Estimated by a model fitted to DFT

According to surrogate r2SCAN, Ti on Si moving with a neighbouring V_Si with charge 0 in SiC (3C) has a migration enthalpy of 5.29 eV.